Estimates for ideal, clean interfaces

Ba(110)/LaScO$_3$(001) by ML-estimated r2SCAN+rVV10 (remark: this method failed a lab check: a work of adhesion's change between two substrates) -> interfacial work of separation 0.8 J/m²